Calculated results with some random noise added

Calculations on substitutional F on the N sublattice beside Cd on the Ga site in alpha-GaN with approximate HSE06 yield a binding energy (positive if they attract) (Fermi level at the conduction band's bottom) of 0.85 eV.

Calculations on the interstitial Cu atom in the +2 charge state in TiO2 [I41/amd] (anatase, unpaired electrons: 1) with approximate r2SCAN yield a migration enthalpy (in all three dimensions) of 0.69 eV.

Calculations on an empty C lattice site and a single C vacancy side by side in zinc-blende SiC with approximate HSE06 yield a complex binding energy, v_C(+2) + v_C(+2) → v_C–v_C(+4) of -1.93 eV.

Calculations on La on Hf's site next to W on Hf's site in monoclinic HfO2 with approximate HSE06 (remark: the host may rearrange around La_Hf(+2)) yield a binding energy (positive if they attract) (Fermi level at the host's own trapped hole's level) of 0.28 eV.

With approximate HSE06, we obtain for a nearest-neighbor pair of Ga on the Hf site and substitutional Al on the Zr sublattice in Hf0.5Zr0.5O2 in hafnia's polar orthorhombic form, with Hf and Zr in alternate (001) planes (remark: the host may rearrange around Al_Zr–Ga_Hf(0)) a binding energy for Al_Zr(0) + Ga_Hf(0) → Al_Zr–Ga_Hf(0) of 0.38 eV.

With approximate HSE06, we obtain for an Au atom occupying a Si site paired with a Te_Si substitution in diamond cubic Si [Fd-3m] a binding energy with the Fermi level at mid-gap of 1.59 eV.

Calculations on O on P's site next to a vacancy of P in zinc-blende InP with approximate HSE06 (remark: the host may rearrange around O_P–v_P(0)) yield a binding energy for all-neutral constituents of 1.07 eV.

With approximate HSE06, we obtain for a Ge atom occupying an Al site next to a vacancy on the Al site in α-Al2O3 (remark: Ge_Al–v_Al can rearrange into a lower defect) a transition level above valence band (-1/-2) of 1.65 eV.